Crystal	Space group	Case	Theory	Remark	Result
Pm-3m Sc3InN(111) on Pnma PrScO3(100)	-	-	ML-r2SCAN+rVV10 with HSE06 band edges	this method failed a lab check; 4f levels left out	n-type barrier height 1.53 eV
AgMg(110)/LiF(001) (rock salt type) interface	-	-	ML-r2SCAN+rVV10	this method failed a lab check	work of separation (WoS) 0.29 J m-2
ScLi4F7	F-43m, No. 216	-	ML-r2SCAN meta-GGA	-	hole effective mass mh* 10.3 mₑ
Al4Ru3Ni	P321, No. 150	-	ML-r2SCAN meta-GGA	-	predicted electronic band gap 0.00 eV
tetragonal sodium cobalt diphosphate	-	-	ML-r2SCAN+U	-	hole effective mass mh* 14.6 mₑ
Al3YC3	P63/mmc, No. 194	-	ML-HSE06 hybrid DFT	without LO-TO splitting	top zone-centre optical mode 854 cm^-1
Ni3Sr2F10	C2/m, No. 12	-	ML-r2SCAN+U	-	predicted electronic band gap 5.01 eV
interface between a-Al0.7Sc0.3O1.29N0.14 and Si3Ge	-	-	ML-r2SCAN with hybrid band edges	a learned potential made the glass; this method failed a lab check	conduction band offset of Al0.7Sc0.3O1.29N0.14 with respect to Si3Ge 1.86 eV
Ca3NiO4	R-3	-	ML-HSE06, on the structure from r2SCAN+U	-	ε∞ 3.68
PrN(100) (Fm-3m) covered by Mo3Ga(100) (Pm-3n), fit 2	-	-	ML-r2SCAN+rVV10	this method failed a lab check	work of interfacial separation 2.34 J m-2
Sn2OCCl2	Pccn, No. 56	-	ML-r2SCAN meta-GGA	-	static εr 21.5
NaCaFeF6	P212121	(012) surface	ML-DFT (PBEsol)	-	γ_surf 0.45 J m-2
ScRh contact to Si(111)	-	-	ML-r2SCAN with HSE06 band edges	this method failed a lab check	n-type barrier height 0.31 eV
CaMg2Be2CN2	R3m	-	ML-HSE06 hybrid DFT	-	predicted electronic band gap 1.99 eV
Co7Fe9Cd2ZnZr	Pmm2, No. 25	-	ML-r2SCAN meta-GGA	-	plasma energy 3.91 eV
V10NiGeRuO22	P-31c, No. 163	-	ML-HSE06 hybrid DFT	-	predicted electronic band gap 1.25 eV
AlSr2O3Cl	P4/nmm, No. 129	-	ML-HSE06 hybrid DFT	-	ε∞ 3.22
two-layer La2I5	-	-	ML-r2SCAN+rVV10	this method failed a lab check	interlayer separation energy 0.222 J m-2
AlAs0.1875Sb0.8125/In0.1875Al0.8125As0.6875Sb0.3125 on In0.4375Ga0.5625As(001)	-	-	ML-HSE06+SOC	this method failed a lab check	valence band offset of AlAs0.1875Sb0.8125 with respect to In0.1875Al0.8125As0.6875Sb0.3125 0.38 eV
PdGa2MnBr2N8	P-1, No. 2	-	ML-HSE06 hybrid DFT	-	ε∞ 4.73
In2Ca3P4	C2/c, No. 15	(101) facet	ML-r2SCAN meta-GGA	-	E_vac − E_VBM 4.21 eV
Pt7La4As6	Im-3m, No. 229	-	ML-r2SCAN meta-GGA	-	predicted electronic band gap 0.00 eV
RbSnH2P2O6	P1, No. 1	at 300 kelvin	ML-r2SCAN+U	-	phonon thermal conductivity of the isotopically pure crystal 0.90 W/m·K
Gd2Pt2O7	Fd-3m	-	ML-r2SCAN meta-GGA	-	ε∞ 6.76
KTa0.75Nb0.25O3/KNbO3 on Ba0.5Sr0.5TiO3(001)	-	-	an ML model of a dielectric-dependent hybrid+SOC	this method failed a lab check	valence band offset of KTa0.75Nb0.25O3 with respect to KNbO3 -0.16 eV
Li2Ca2O3	P21/c	-	ML-r2SCAN meta-GGA	-	hole effective mass mh* 2.58 mₑ
InCsSb4	Fdd2, No. 43	-	ML-DD-r2SCANH	-	predicted electronic band gap 1.03 eV
Lu5CN4	I4/m, No. 87	-	ML-r2SCAN meta-GGA	-	predicted electronic band gap 0.00 eV
In0.25Ga0.75As0.75Sb0.25/In0.0625Ga0.9375As0.625Sb0.375 heterojunction grown on Al0.875Ga0.125As(001)	-	-	ML-HSE06+SOC	this method failed a lab check	valence band offset of In0.25Ga0.75As0.75Sb0.25 with respect to In0.0625Ga0.9375As0.625Sb0.375 -0.08 eV
t-aluminium trifluoride	-	S_F center	ML-HSE06 hybrid DFT	further charges may be stable	(+1/0) defect level above the top of the valence band 3.58 eV
beta-Mo2NdRbO8	-	H_i center	ML-HSE06 hybrid DFT	further charges may be stable; 4f levels left out	(+1/0) defect level above the top of the valence band 3.88 eV
LaAcNa2Se4	P2/m, No. 10	-	ML-r2SCAN+rVV10	-	electron effective mass 0.64 mₑ